Estimates, from a fitted model

Columns: ML-estimated fundamental gap [eV]; ML-estimated rigidity modulus [GPa]; ML-estimated formation enthalpy [eV per atom]; ML-estimated Debye temperature [K]
As₀.₁N₀.₉: 4.44 5.4 0.76 210
Eu2CoH4S2O12: 3.01 28 -1.96 360
Hg₃AsSe₄Cl₀.₉I₀.₁: 2.16 13 -0.31 140
La₂SnGeS₆: 2.15 24 -1.48 250
B₀.₈Tl₀.₂N: 3.26 61 -0.78 490
Yb₀.₅Nb₀.₅O₀.₈₉N: 2.23 90 -2.19 430
AsN [Cmce, orthorhombic]: 1.90 38 0.19 330
TlAl2SiAsSe4: 2.24 16 -0.72 200
DyB₆₆: 0.90 170 -0.13 1200
CrS₁.₂₅Te₀.₇₅: 0.69 31 -0.66 280
Ca₀.₃Cu₀.₇PdF₆ [P1̄, triclinic]: 2.15 19 -1.80 270
SnH₅CI₂.₇₆Br₀.₂₄N₂ [Amm2, orthorhombic]: 1.54 5.6 -0.29 150
Ti₁₁AuS₁₈: 0.12 39 -1.46 380
K0.5Rb0.5O: 3.09 12 -1.26 240
Mg₀.₉₅Sr₀.₀₅SiAs₂: 1.83 28 -0.41 310